crystal; symmetry; theory; remark; estimated band gap [eV]
BaSn2Cl6; C2/m; ML-HSE06; -; 3.96
Sr2Pd6AuSb; C2/m; ML-HSE06; -; 0.00
MnSnF6; P312; ML-HSE06; -; 4.06
ZnSbO2I; P2_1/m; ML-HSE06; -; 2.99
Sc3Y2TaN6; C2/m; ML-HSE06; -; 0.00
Ce3InS6; P2_12_12; ML-HSE06; -; 1.72
VPO4·H2O; C2/c; ML-HSE06; -; 3.37
CuIn5S4; C2/m; ML-HSE06; -; 0.00
Sr2CoPoO6; P2_1/c; ML-HSE06; -; 1.31
Ba6Ca3Zn3Hg6Te14Se4; I-42m; ML-DD-RSH-CAM with spin-orbit coupling; -; 1.52
Cs3RaEu4Mo8O32; F222; ML-HSE06; -; 0.00
AuTiF7; R-3; ML-HSE06; -; 3.52
C11H11NO2; P2_1/m; ML-HSE06; -; 3.81
MgPdTi6Te12; C2/m; ML-HSE06; -; 0.00
LuNbO3; P1; ML-HSE06; -; 2.07
Be(SCN)2; P3m1; ML-HSE06; -; 2.12
ordered Zn0.5Cd0.5Se; Pna2_1; ML-HSE06; -; 1.96
Sr8Pt7TiU8S48; P312; ML-G0W0 with spin-orbit coupling; -; 1.81
BaLuCuS3; P21; ML-HSE06+D3; -; 2.12
CsK6Mn2F17; P6_3/mcm; ML-HSE06; -; 0.51
Ce2Bi2O5S2; I4/mmm; ML-HSE06; -; 1.55
CdAl2SiSb4; I-42m; ML-HSE06; -; 1.40
ZrSn2GeSb4; Pnma; ML-HSE06; -; 0.00
Na3SbAs2O3; Pnna; ML-HSE06; -; 1.84
Li24FeNb7O28; P1; ML-HSE06; -; 1.40
SrCdSiSe2S2; Ama2; ML-HSE06; -; 3.35
Na5Sm4Si4O16F; I-4; ML-HSE06; 4f levels left out; 6.45
Sc4GeSe3; Pm-3m; ML-HSE06 with spin-orbit coupling; -; 0.00
LiTaS2; P6_3/mmc; ML-HSE06; -; 1.15
ordered W0.5Mo0.5O3; P2_1/c; ML-HSE06+D3; -; 2.73
Cs3Y(SbO4)2; Fm-3; ML-HSE06; -; 4.34
PtZr2Se6; P-31m; ML-HSE06; -; 0.85